| compound | space group | functional | C11 [GPa] |
|---|---|---|---|
| BaSrPt₄Sn₂ | No. 187 | ML-r2SCAN | 165 |
| TiAu3Ga2 | P-3m1 | ML-r2SCAN | 176 |
| GaSiP₃O₁₁ | No. 167 | ML-r2SCAN+U | 169 |
| SrPd₈Ge₄ | No. 139 | ML-r2SCAN | 190 |
| MoNi2Pd | I-4m2 | ML-r2SCAN | 332 |
| W3Nb | P2/m | ML-r2SCAN | 461 |
| Ca₂MgPaO₆ | No. 14 | ML-r2SCAN | 194 |
| Y₁₀GaFe₂S₁₄ | No. 148 | ML-r2SCAN | 120 |
| Sr₂Mg₃In₂ | No. 12 | ML-r2SCAN | 50 |
| BaPtS6 | P-1 | ML-r2SCAN+rVV10 | 53 |
| HoCo₄B | No. 191 | ML-r2SCAN | 269 |
| Sr₂ScRhO₆ | No. 225 | ML-r2SCAN | 320 |